# Learned estimates of DFT results for possibly hypothetical materials (not simulated directly)

| crystal | symmetry | case | method | remark | result |
|---|---|---|---|---|---|
| Ag5 In2 Ti1 | I4/mmm | - | ML-r2SCAN, from the Fermi surface | - | mean plasma energy ħω_p 3.62 eV |
| Al2 Pd2 Y1 | R3m | - | ML-r2SCAN | - | ρ(300 K) 19.4 μΩ-cm |
| CuAu(101) bonded to NbB(111) (CrB structure) | - | - | ML-r2SCAN+rVV10 | this method failed a lab check | ideal work of separation (W_sep) 3.16 J m⁻² |
| Ca3 Ir1 Zn3 | C2/m | - | ML-r2SCAN+rVV10 | - | G 20.5 GPa |
| Ag1 Mo2 O4 Sc1 Se2 | P63/mmc | point defect Nb_Mo | ML-HSE06 | further charges may be stable | charge-state transition level (−/0) referenced to the VBM 0.13 eV |
| ErFeCu | Imma | (103) surface | ML-r2SCAN | - | E_surf 1.56 J m⁻² |
| ordered Rb2Hf0.25Zr0.75Cu2Te4 | P42/mcm | - | ML-HSE06 | - | predicted E_gap 1.85 eV |
| junction between In0.75Ga0.25As0.3125P0.6875 and AlAs, strained to In0.25Ga0.75As (001) | - | - | ML-HSE06 with spin–orbit coupling | this method failed a lab check | band offset CBM(AlAs) − CBM(In0.75Ga0.25As0.3125P0.6875) 0.38 eV |
| W(110) bonded to TaN-terminated Ta2N(10−11) (ε-Fe2N structure) | - | - | ML-r2SCAN+rVV10 | this method failed a lab check | ideal work of separation (W_sep) 3.93 J m⁻² |
| junction between Pb0.5Ca0.5TiO3 and Ba0.5Ca0.5Sn0.75Ti0.25O3, strained to CaTiO3 (001) | - | - | an ML model of a dielectric-dependent hybrid with spin–orbit coupling | this method failed a lab check | band offset CBM(Ba0.5Ca0.5Sn0.75Ti0.25O3) − CBM(Ca0.5Pb0.5TiO3) 1.09 eV |
| O4 Sr1 Ta3 | Amm2 | - | ML-PBEsol | - | compression modulus 206 GPa |
| Sb8 Se14 W7 | P3 | (0001) slab | ML-r2SCAN+rVV10 | - | E_surf 0.16 J m⁻² |
| a-TaO1.82N0.45–Ge7Sn interface | - | - | ML-r2SCAN with hybrid band edges | a learned potential made the glass; this method failed a lab check | electron injection barrier 1.65 eV |
| ordered Ti12Al1.5Ga1.5Zn | P2/m | - | ML-r2SCAN | - | free-carrier plasma frequency 1.65 eV |
| Cu2HfI6 | C2/m | - | ML-r2SCAN | - | valence-band hole effective mass 1.27 m0 |
| Bi2 Ca2 Lu2 O13 P2 | P-1 | neutral point defect V_O, μ_O at the O-rich limit | ML-r2SCAN | - | defect formation energy 4.29 eV |
| Ca1 La1 Rh2 | Fm-3m | (1 0 0) slab | ML-r2SCAN | - | vacuum work function 3.23 eV |
| Bi | R-3m | dilute Ga solute | ML-r2SCAN+rVV10 | - | solution energy referenced to the solute's elemental chemical potential 0.59 eV |
| amorphous Sn46In42Si12 oxide | - | - | ML-r2SCAN | a learned potential made the glass | static dielectric constant 14.0 |
| Li6 Mg2 Si2 Sn1 Sr1 Te12 | Pmn21 | - | ML-r2SCAN | without LO-TO splitting | highest phonon wavenumber at q = 0 (without LO–TO splitting) 411 cm^-1 |
| La4V3Ga2NiPd2 | Pm | - | ML-r2SCAN | - | G 25.1 GPa |
| NiAl(110) on Ni2B(112) (CuAl2 structure) | - | - | ML-r2SCAN+rVV10 | this method failed a lab check | ideal work of separation (W_sep) 3.72 J m⁻² |
| SrSeO4 | Pna21 | - | ML-r2SCAN | - | clamped-ion permittivity ε∞ computed with the r2SCAN functional 2.81 |
| Pt(111) bonded to Co-terminated CoSi(111) (FeSi structure) | - | - | ML-r2SCAN+rVV10 | this method failed a lab check | ideal work of separation (W_sep) 3.95 J m⁻² |